Estimates, from a fitted model

# ML-estimated workfunction [electronvolts]; ML-estimated melting temperature [K]
HfS0.29Se1.71 | 5.38 1623
Tb0.47Nd0.53B6 | 3.22 2856
Yb4Ge3 | 3.12 1490
Ce0.15Pr0.85B5.87 | 2.61 2931
Li2Fe2GaP3 | 3.61 1283
Hf0.63Zr0.37SiO4 | 5.08 2206
K2Fe3B18C20 | 3.94 2119
Si7AgC3SN13 | 5.59 1198
K4InTe2I15 | 4.96 653
CaMg5 | 3.35 875
Zr6C5 | 3.41 3200
Ba3Ge0.1Si0.9I2 | 2.79 1292
PrSnRu | 3.17 1641
MgGeWO5 | 4.74 1609
Li1.94Cs0.06ZnI4 | 4.94 672
La0.37Ce0.63B6.2 | 2.42 2878